Surrogate-model predictions for known or invented materials (not calculations)

formula	space group	functional	modulus of rigidity [GPa]
Mn5Sr6O15	R32, no. 155	ML-r2SCAN	57
MgSi3HgS8	P6322	ML-r2SCAN	18.5
Ir3Fe13AlY2	Pm-3m, no. 221	ML-r2SCAN	63
CuNOF4	P-1, no. 2	ML-r2SCAN+U	16.0